Estimates for ideal, clean interfaces

| Crystal | Theory | Remark | Work of separation [J/m²] |
|---|---|---|---|
| LaBi (100)/LiGa (110) | estimated r2SCAN+rVV10 | - | 0.9 |
| Pnma BaH2(100) on R-3m TlBiS2(01-12) | estimated r2SCAN+rVV10 | - | 1 |
| R-3m Y2C(10-14) on Pnma Ni2Si(100) | estimated r2SCAN+rVV10 | - | 3.5 |
| SrCuAs (0001)/Bi₂Te₂Se (0001) | estimated r2SCAN+rVV10 | - | 0.8 |
| Pm-3m TiTc(110) on I-42m Ag2ZnSnS4(001) | estimated r2SCAN+rVV10 | this method failed a lab check: work of separation | 2.9 |
| Y₃Ge₄ (001)/ilmenite-type CaSnO₃ (01-12) | estimated r2SCAN+rVV10 | this method failed a lab check: work of separation | 2.2 |
| Sc(0001) on TaN(110) (rock salt structure) | estimated r2SCAN+rVV10 | this method has passed no lab check, and failed one on pairs that react | 4.2 |
| Zr₅Ge₃ (0001)/Pt (111) | estimated r2SCAN+rVV10 | - | 4.7 |
| Fm-3m Pd(100) on P21/m MoTe2(001) | estimated r2SCAN+rVV10 | - | 1.8 |
| FeSn (0001)/TiW (111) [bcc (111)] | estimated r2SCAN+rVV10 | - | 4.1 |
| Ta₅N₆ (0001)/SnS (100) | estimated r2SCAN+rVV10 | this method failed a lab check: work of separation | 2 |
| hexagonal C (0001)/Ta₃S₂ (010) | estimated r2SCAN+rVV10 | - | 0.3 |
| Mo₂N (001)/Li₃TaO₄ (001) | estimated r2SCAN+rVV10 | this method failed a lab check: work of separation | 2.7 |
| V₂GaC (10-10)/AgAlO₂ (10-10) | estimated r2SCAN+rVV10 | this method failed a lab check: work of separation | 1.6 |
| Ba₄Sb₂O (001)/ZnSiN₂ (010) | estimated r2SCAN+rVV10 | - | 1.3 |
| LaPd₃ (110)/Nb₅Se₄ (100) | estimated r2SCAN+rVV10 | - | 1.3 |